Machine-learning estimates, not calculations

At the ML-r2SCAN+rVV10 level, ThRh3(100) (Pm-3m) on top of Zr3Te(100) (I-4) shows a work of separation of 4.7 J/m2. According to ML-r2SCAN+rVV10, I4/mmm KrF2(101) on P-3m1 Pr2O2S(01-11) has a work of separation of 2.4 J/m2. At the ML-r2SCAN+rVV10 level, palladium(111) (Fm-3m) on top of silicon(100) (Fd-3m) (remark: this method failed a lab check: work of separation) shows a work of separation of 3.8 J/m2. At the ML-r2SCAN+rVV10 level, SiGe(110) (F-43m) on top of Sb2AsS2(20-1) (C2/m) shows a work of separation of 0.8 J/m2.